Rough figures, taken from calculations and perturbed at random

{"formula": "4H-silicon carbide", "sg": "#186", "case": "(Cᵢ + Cl_C) complex", "xc": "approximate HSE", "remark": "Cl_C–C_i(+1) has rearranged away from the named sites; Cl_C–C_i(0) has rearranged away from the named sites", "charge-state transition level (+/0) referenced to the VBM [eV]": 2.44}
{"formula": "α-quartz SiO2", "sg": "P3221", "case": "S on O's site next to Sn on Si's site", "xc": "approximate HSE", "charge-state transition level (+/0) referenced to the VBM [eV]": 1.42}
{"formula": "wurtzite ZnO", "sg": "P63mc", "case": "N on O's site next to N on O's site", "xc": "approximate HSE", "Eb for (N_O–N_O)⁻ formed from N_O⁻ + N_O⁰ (energy released on pairing) [eV]": 0.11}
{"formula": "α-quartz GeO2", "sg": "P3121", "case": "Al on Ge's site next to P on Ge's site", "xc": "approximate HSE", "remark": "the host may rearrange around Al_Ge–P_Ge(-2); Al_Ge–P_Ge(-2) may not be converged; at or just beyond a band edge in HSE06", "charge-state transition level (0/2-) under the CBM [eV]": 0}
{"formula": "ordered Hf₀.₅Zr₀.₅O₂", "sg": "#7", "case": "(v_O + La_Hf) complex, alloy in an ordered configuration", "xc": "approximate HSE", "Eb for (La_Hf–v_O)⁺ formed from La_Hf⁻ + v_O²⁺ (energy released on pairing) [eV]": 1.54}
{"formula": "monoclinic hafnium oxide", "sg": "#14", "case": "(Ta_Hf + Ba_Hf) complex", "xc": "approximate HSE", "charge-state transition level (-/2-) under the CBM [eV]": 0.7}
{"formula": "zinc-blende CdTe", "sg": "F-43m", "case": "Ga on Cd's site next to a vacancy of Te", "xc": "approximate HSE", "Eb for EF at midgap (energy released on pairing) [eV]": -0.47}
{"formula": "monoclinic ZrO2", "sg": "P21/c", "case": "Ge on Zr's site next to Sr on Zr's site", "xc": "approximate HSE", "charge-state transition level (2-/4-) referenced to the VBM [eV]": 4.47}